{"compound": "film of crystalline PdMo on a-ZrO2", "method": "ML-r²SCAN", "remark": "a learned potential made the glass; this method failed a lab check", "effective work function [eV]": 4.21}
{"compound": "film of Nb3Y on a-SiO2", "method": "ML-r²SCAN", "remark": "a learned potential made the glass; this method failed a lab check", "effective work function [eV]": 3.32}
{"compound": "film of Nb3Hf on a-Al2O3", "method": "ML-r²SCAN", "remark": "a learned potential made the glass; this method failed a lab check", "effective work function [eV]": 3.78}
{"compound": "film of crystalline ZrC on a-ZrO2", "method": "ML-r²SCAN", "remark": "a learned potential made the glass; this method failed a lab check", "effective work function [eV]": 4.39}
{"compound": "film of largely disordered HfNi on a-Al2O3", "method": "ML-r²SCAN", "remark": "a learned potential made the glass; this method failed a lab check", "effective work function [eV]": 3.65}
{"compound": "film of Pd3Hf on a-HfO2, with 4.5 interfacial O atoms per nm²", "method": "ML-r²SCAN", "remark": "a learned potential made the glass; this method failed a lab check", "effective work function [eV]": 4.67}
{"compound": "film of crystalline Ti3MoN4 on a-HfO2, with 4.5 interfacial O atoms per nm²", "method": "ML-r²SCAN", "remark": "a learned potential made the glass; this method failed a lab check", "effective work function [eV]": 5.13}
{"compound": "film of MoW on a-SiO2", "method": "ML-r²SCAN", "remark": "a learned potential made the glass; this method failed a lab check", "effective work function [eV]": 4.05}
{"compound": "PtSr on amorphous HfO2 with 2 O/nm² between them", "method": "ML-r²SCAN", "remark": "a learned potential made the glass; this method failed a lab check", "effective work function [eV]": 3.67}
{"compound": "film of largely disordered La3Ru on a-HfO2", "method": "ML-r²SCAN", "remark": "a learned potential made the glass; this method failed a lab check", "effective work function [eV]": 3.31}
{"compound": "AgFe on amorphous HfO2", "method": "ML-r²SCAN", "remark": "a learned potential made the glass; this method failed a lab check", "effective work function [eV]": 3.98}
{"compound": "crystalline CdW on amorphous Al2O3 with 2 O/nm² between them", "method": "ML-r²SCAN", "remark": "a learned potential made the glass; this method failed a lab check", "effective work function [eV]": 4.21}
{"compound": "Al3Be on amorphous Al2O3", "method": "ML-r²SCAN", "remark": "a learned potential made the glass; this method failed a lab check", "effective work function [eV]": 3.65}
{"compound": "film of crystalline Ti3ZrC4 on a-ZrO2", "method": "ML-r²SCAN", "remark": "a learned potential made the glass; this method failed a lab check", "effective work function [eV]": 4.57}
{"compound": "film of largely disordered Sr3Al on a-HfSiO4", "method": "ML-r²SCAN", "remark": "a learned potential made the glass; this method failed a lab check", "effective work function [eV]": 3.58}
{"compound": "film of crystalline HfTiC2 on a-ZrO2", "method": "ML-r²SCAN", "remark": "a learned potential made the glass; this method failed a lab check", "effective work function [eV]": 4.59}
{"compound": "film of crystalline NiW on a-HfO2, with 4.5 interfacial O atoms per nm²", "method": "ML-r²SCAN", "remark": "a learned potential made the glass; this method failed a lab check", "effective work function [eV]": 4.56}
{"compound": "film of crystalline RuTa on a-Al2O3, with 4.5 interfacial O atoms per nm²", "method": "ML-r²SCAN", "remark": "a learned potential made the glass; this method failed a lab check", "effective work function [eV]": 4.54}
{"compound": "film of AuY on a-Al2O3, with 4.5 interfacial O atoms per nm²", "method": "ML-r²SCAN", "remark": "a learned potential made the glass; this method failed a lab check", "effective work function [eV]": 3.67}
{"compound": "largely disordered W3Ni on amorphous Al2O3 with 2 O/nm² between them", "method": "ML-r²SCAN", "remark": "a learned potential made the glass; this method failed a lab check", "effective work function [eV]": 4.34}
{"compound": "film of LaNi on a-ZrO2", "method": "ML-r²SCAN", "remark": "a learned potential made the glass; this method failed a lab check", "effective work function [eV]": 3.57}
{"compound": "film of Ag3Cr on a-ZrO2", "method": "ML-r²SCAN", "remark": "a learned potential made the glass; this method failed a lab check", "effective work function [eV]": 4.02}
{"compound": "film of Mo3Sc on a-Al2O3, with 2 interfacial O atoms per nm²", "method": "ML-r²SCAN", "remark": "a learned potential made the glass; this method failed a lab check", "effective work function [eV]": 3.69}
{"compound": "film of crystalline Hf3PtN4 on a-ZrO2", "method": "ML-r²SCAN", "remark": "a learned potential made the glass; this method failed a lab check", "effective work function [eV]": 3.97}
{"compound": "film of largely disordered AlCa on a-ZrO2", "method": "ML-r²SCAN", "remark": "a learned potential made the glass; this method failed a lab check", "effective work function [eV]": 3.51}
{"compound": "crystalline Ni3Ru on amorphous ZrO2", "method": "ML-r²SCAN", "remark": "a learned potential made the glass; this method failed a lab check", "effective work function [eV]": 4.55}
{"compound": "film of Ru3Pt on a-SiO2", "method": "ML-r²SCAN", "remark": "a learned potential made the glass; this method failed a lab check", "effective work function [eV]": 4.64}
{"compound": "film of Pt3Mo on a-SiO2", "method": "ML-r²SCAN", "remark": "a learned potential made the glass; this method failed a lab check", "effective work function [eV]": 4.88}
{"compound": "film of W3Ni on a-ZrO2, with 7 interfacial O atoms per nm²", "method": "ML-r²SCAN", "remark": "a learned potential made the glass; this method failed a lab check", "effective work function [eV]": 4.43}
{"compound": "largely disordered Tl on amorphous HfO2", "method": "ML-r²SCAN", "remark": "a learned potential made the glass; this method failed a lab check", "effective work function [eV]": 3.89}
{"compound": "film of crystalline BeWC2 on a-HfO2", "method": "ML-r²SCAN", "remark": "a learned potential made the glass; this method failed a lab check", "effective work function [eV]": 4.40}
{"compound": "Zr3Nb on amorphous ZrO2", "method": "ML-r²SCAN", "remark": "a learned potential made the glass; this method failed a lab check", "effective work function [eV]": 3.73}